Learned estimates of DFT results for materials that may not exist:

formula & symmetry & case & method & lattice thermal conductivity without isotope scattering [W/mK] \\
\hline
MgIn2Se2O2 & P1 & at 300 K & ML-r2SCAN+rVV10 & 5.6 \\